- In$_3$La$_5$Sr [P$\bar{6}$2m]: ML-r2SCAN elastic stiffness constant C$_{11}$ 66 GPa
- La2FeNiSi2 [P-4m2]: ML-r2SCAN ρ$_{calc}$ 6.09 g cm⁻³
- ordered Hf$_{0.25}$Zr$_{0.75}$O$_2$ [P1], zirconium-site magnesium: ML-r2SCAN with HSE06 band edges (remark: further charges may be stable) E$_{CBM}$ - E(0/-1) 4.47 eV
- Si$_{1-x}$Ge$_x$ (x = 0.4375)–MgS$_{1-x}$Se$_x$ (x = 0.1875) heterointerface, coherently strained to (001)-oriented In$_{0.375}$Ga$_{0.625}$As: ML-HSE06 + SOC estimated energy gap of the second layer 3.88 eV
- K2CoS2 [Ibam]: ML-r2SCAN+rVV10 frequency of the uppermost LO branch as q → 0 329 1/cm
- YCa$_2$SbO$_6$ [I4/m]: ML-r2SCAN+U valence-band density-of-states effective mass 6.2 mₑ
- Fm-3m CaSe(100) on Pmna PdP2O6(010), fit 2: ML-r2SCAN+rVV10 with HSE06 band edges conduction band offset (film relative to the substrate) 1.09 eV
- ordered SrGa$_{0.5}$In$_{0.5}$ [Fm$\bar{3}$m]: ML-r2SCAN elastic stiffness constant C$_{11}$ 50 GPa